# Values estimated by a neural network for materials that may not exist (not first-principles results)

orthorhombic Y₂MnCo₂ (Cmce)
functional: ML-r²SCAN
predicted energy band gap: 0.0 eV

Sc4Se3S3 (Fddd), Mg on Sc's site
functional: ML-DD-RSH-CAM
remark: further charges may be stable
charge-state transition level (0/-1) referenced to the VBM: 0.1 eV